According to ML-DFT (r2SCAN), Ag3La3TiS8 in R-3m has an effective mass of holes of 0.78 m₀.

At the ML-DFT (r2SCAN) level, Y3AgSiS7 in P63 shows an ion-clamped dielectric constant of 6.79.

According to ML-r2SCAN+rVV10, amorphous Sb0.66Te0.2Ge0.14 (remark: a learned potential made the glass) has an energy of formation ΔEf of 0.11 eV atom⁻¹.

According to ML-r2SCAN+U, O10Se3Sn2V in #14 has an effective mass of holes of 20.4 m₀.

According to an ML model of a dielectric-dependent hybrid+SOC, the LaLuO3/CaHf0.5Ti0.5O3 heterojunction, pseudomorphic on Ba0.5Pb0.5TiO3(001) (remark: this method failed a lab check) has a valence band discontinuity ΔEv (positive if higher in LaLuO3) of 0.71 eV.

According to ML-DFT (r2SCAN), an α-FeSi2/BAs(001) Schottky junction has an interfacial energy of 1.67 J m⁻².

According to ML-r2SCAN+rVV10, amorphous Zr0.62Ta0.27Hf0.11O2.14 (remark: a learned potential made the glass) has a density (d) of 6.71 g/cm³.

At the ML-DFT (r2SCAN) level, the Cu4Ge4ScY2 (013) surface in #71 shows a work function of 3.93 eV.